{"formula": "NaRbSbBr₆", "sg": "Fm-3m", "xc": "ML-r2SCAN+rVV10", "figure of merit ρ0λ [×10⁻¹⁶ Ω m²]": 82}
{"formula": "Ag₂La", "sg": "P6/mmm", "xc": "ML-DFT-r2SCAN", "figure of merit ρ0λ [×10⁻¹⁶ Ω m²]": 12.9}
{"formula": "AlGa₅Ta₆", "sg": "Cmmm", "xc": "ML-DFT-r2SCAN", "figure of merit ρ0λ [×10⁻¹⁶ Ω m²]": 12.4}
{"formula": "Pt₄RuPd₃Cu₃Mn", "sg": "R3m", "xc": "ML-DFT-r2SCAN", "figure of merit ρ0λ [×10⁻¹⁶ Ω m²]": 12.7}
{"formula": "AlAu₆Sr", "sg": "C2/m", "xc": "ML-DFT-r2SCAN", "figure of merit ρ0λ [×10⁻¹⁶ Ω m²]": 18.7}
{"formula": "AlVTi₆", "sg": "Amm2", "xc": "ML-DFT-r2SCAN", "figure of merit ρ0λ [×10⁻¹⁶ Ω m²]": 30.1}
{"formula": "Ru₆TiTa₅", "sg": "Immm", "xc": "ML-DFT-r2SCAN", "figure of merit ρ0λ [×10⁻¹⁶ Ω m²]": 12.6}
{"formula": "Mn₂PtY₆", "sg": "P-62m", "xc": "ML-DFT-r2SCAN", "figure of merit ρ0λ [×10⁻¹⁶ Ω m²]": 33.5}
{"formula": "YGe₄Al₂", "sg": "Cmmm", "xc": "ML-DFT-r2SCAN", "figure of merit ρ0λ [×10⁻¹⁶ Ω m²]": 18.1}
{"formula": "RhSr₃Ge₃", "sg": "Cmcm", "xc": "ML-DFT-r2SCAN", "figure of merit ρ0λ [×10⁻¹⁶ Ω m²]": 31.1}
{"formula": "Pd₂Ca₃La", "sg": "C2/m", "xc": "ML-r2SCAN+rVV10", "figure of merit ρ0λ [×10⁻¹⁶ Ω m²]": 32.5}
{"formula": "Sc₁₀Ge₂AsSeS₆", "sg": "P222₁", "xc": "ML-DFT-r2SCAN", "figure of merit ρ0λ [×10⁻¹⁶ Ω m²]": 21.7}